Surrogate-model predictions

surrogate r²SCAN+rVV10 gives Ga2O3(100) (C2/m) covered by ThRh3(100) (Pm-3m) (remark: this method failed a lab check: work of separation) a separation work of 1.45 J/m².
surrogate r²SCAN+rVV10 predicts that PdHg(101) (P4/mmm) covered by TiC(100) (Fm-3m) has a separation work of 1.58 J/m².
surrogate r²SCAN+rVV10 predicts that GeO2(110) (P42/mnm) covered by Ga2O3(100) (C2/m) has a separation work of 0.66 J/m².
surrogate r²SCAN+rVV10 gives CoGe2(201) (Cmce) covered by PrPt2(110) (Fd-3m) a separation work of 2.93 J/m².
surrogate r²SCAN+rVV10 predicts that ThTe(111) (Pm-3m) covered by CuAl2(110) (I4/mcm) has a separation work of 2.31 J/m².
surrogate r²SCAN+rVV10 predicts that Fe3Al2Si4(010) (Cmcm) covered by Mo5Si3(101) (I4/mcm) has a separation work of 3.75 J/m².
surrogate r²SCAN+rVV10 gives Cu3Au(111) (Pm-3m) covered by CoPt(100) (P4/mmm) a separation work of 3.24 J/m².
surrogate r²SCAN+rVV10 predicts that V(110) on ZrSi(210) (FeB structure) (remark: this method has passed no lab check, and failed one on pairs that react) has an ideal work of separation (W_sep) of 3.8 J/m².
surrogate r²SCAN+rVV10 gives Cu2GeSe3(010) (Cc) covered by HoAs(100) (Fm-3m) (remark: this method failed a lab check: work of separation) a separation work of 0.97 J/m².
surrogate r²SCAN+rVV10 gives Bi2TeO6(010) (Cmce) covered by PbSb2O6(10-12) (P-31m) a separation work of 1.63 J/m².
surrogate r²SCAN+rVV10 predicts that PbBr2(001) (Pnma) covered by Tm(0001) (P63/mmc) (remark: this method failed a lab check: work of separation) has a separation work of 1.88 J/m².
surrogate r²SCAN+rVV10 predicts that RbYS2(0001) (R-3m) covered by Rb2SnCl6(111) (Fm-3m) has a separation work of 0.23 J/m².
surrogate r²SCAN+rVV10 predicts that a Cu(001) coating on ScPO4(100) (remark: this method failed a lab check: a work of adhesion's change between two substrates) has an ideal work of separation (W_sep) of 0.72 J/m².
surrogate r²SCAN+rVV10 gives a Ta(110) coating on YSi(010) (remark: this method has passed no lab check, and failed one on pairs that react) an ideal work of separation (W_sep) of 2.45 J/m².
surrogate r²SCAN+rVV10 gives Ba2ZnN2(110) (I4/mmm) covered by SiO2(10-10) (P3221) a separation work of 3.28 J/m².
surrogate r²SCAN+rVV10 predicts that MgCu2(111) (Fd-3m) covered by Mn2Au(110) (I4/mmm) has a separation work of 2.91 J/m².